Q: What does ML-GW (G0W0@r2SCAN) give for Cu₂Mo₄S₁₃Si₂ [Imm2]?
A: The predicted bandgap energy is 1.38 eV.

Task: estimate the ML-DFT (r2SCAN) result for a neutral Au vacancy in SrAu2Ga5 [C2/m] (Au-rich).
Answer: defect formation enthalpy ΔHf 1.21 eV

Task: estimate the ML-HSE06 with spin-orbit coupling where it matters, averaged at 300 K, over all directions result for Cu2RhAlSe4 [I-4].
Answer: average hole effective mass (HSE06) 1.01 mₑ

Task: estimate the ML-DFT (r2SCAN) result for HfSi₆Ti₂ [Cmcm].
Answer: shear modulus μ 110 GPa

Task: estimate the ML-DFT (r2SCAN) result for glassy Hf₀.₃₆La₀.₂₈Zr₀.₁₉W₀.₁₇O₂.₀₃ (remark: a learned potential made the glass).
Answer: DC dielectric constant 20.0

Task: estimate the ML model of a dielectric-dependent hybrid + spin-orbit coupling result for SrZrO₃/BiAl₀.₂₅Sc₀.₇₅O₃, pseudomorphic on SrHf₀.₅Sn₀.₅O₃(001) (remark: this method failed a lab check).
Answer: band offset VBM(SrZrO₃) − VBM(BiAl₀.₂₅Sc₀.₇₅O₃) -1.28 eV

Task: estimate the ML model of a learned potential result for amorphous As28Sb26Mg16Te30.
Answer: mass density (ρ) 5.27 g/cm³

Task: estimate the ML-GW (G0W0@HSE06) result for Ba2Na4Sb2SF12 [P-1].
Answer: predicted bandgap energy 5.96 eV

Q: What does ML-hybrid DFT (HSE06) give for the point defect Hᵢ in IrSbTe [P2₁3] (remark: further charges may be stable)?
A: The (+1/0) level relative to the valence band maximum is 1.21 eV.

Task: estimate the ML-r2SCAN+rVV10 result for Na3Ba2PaSe6 [P21212].
Answer: compression modulus 34.2 GPa

Task: estimate the ML-r2SCAN+rVV10 with HSE06 band edges result for cubic CoSi₂(110) on top of rhombohedral ScAlCO(011̄2) (remark: this method failed a lab check).
Answer: ΦBn 0.73 eV

Q: What does ML-r2SCAN+rVV10 give for the Cr(110)/SiC(110) (zinc blende structure) interface (remark: this method failed a lab check)?
A: The work of separation (WoS) is 3.90 J/m^2.

Task: estimate the ML-DFT (r2SCAN) result for amorphous SiO₂/HfO₂ with a mixed-oxide dipole layer (75% Sc, 25% W) (remark: a learned potential made the glass; this method failed a lab check; the HfO2 is largely crystalline).
Answer: change in threshold voltage -0.123 V

Task: estimate the ML-r2SCAN+rVV10 with HSE06 band edges result for S vacancy in CsLiTiS3 [Cmcm] (in the growth that favours it most) (remark: further charges may be stable).
Answer: formation energy for EF in the middle of the band gap 0.22 eV

Q: What does ML-HSE06 + spin-orbit coupling give for AlAs/Hg0.25Zn0.75S0.375Se0.625 on In0.75Al0.25As(001) (remark: this method failed a lab check)?
A: The band offset CBM(Hg₀.₂₅Zn₀.₇₅S₀.₃₇₅Se₀.₆₂₅) − CBM(AlAs) is -0.60 eV.

Task: estimate the ML-DFT (r2SCAN) result for a W₃Ti/a-ZrO₂ stack (remark: a learned potential made the glass; this method failed a lab check).
Answer: effective work function 3.91 eV

Q: What does ML-r2SCAN+D3 give for amorphous Ge46Ga14S23Se17 (remark: a learned potential made the glass)?
A: The formation energy per atom is -0.20 eV atom⁻¹.

Q: What does an ML model of a dielectric-dependent hybrid + spin-orbit coupling give for LaYO3/Ca0.5Pb0.5SnO3 on LaInO3(001) (remark: this method failed a lab check)?
A: The band offset VBM(LaYO₃) − VBM(Ca₀.₅Pb₀.₅SnO₃) is -0.57 eV.

Task: estimate the ML-HSE06 + spin-orbit coupling result for CdSSe (Se fraction 0.125)/InGaAs (In fraction 0.8125), pseudomorphic on InP(001) (remark: this method failed a lab check).
Answer: band offset CBM(In₀.₈₁₂₅Ga₀.₁₈₇₅As) − CBM(CdS₀.₈₇₅Se₀.₁₂₅) -0.22 eV

Task: estimate the ML-r2SCAN+rVV10 result for AgLiTe₃Th [Cmcm].
Answer: formation energy per atom -1.05 eV atom⁻¹

Q: What does ML-r2SCAN+rVV10 with HSE06 band edges give for a Nb₂CS₂ contact to monolayer WS₂ (remark: this method failed a lab check)?
A: The ΦBn is 1.76 eV.

Task: estimate the ML-r2SCAN+rVV10 with HSE06 band edges result for the cubic Rb₂TeCl₆(100)/stannite Cu₂CdGeS₄(001) heterojunction.
Answer: band offset VBM(Rb₂TeCl₆) − VBM(Cu₂CdGeS₄) -1.40 eV

Q: What does ML-DFT (PBEsol) give for C₄CaHg (101̄2) [P6/mmm]?
A: The surface energy σ is 0.80 J/m^2.

Task: estimate the ML-r2SCAN+U result for AuCoO₅Sn [P1̄].
Answer: shear modulus μ 43.9 GPa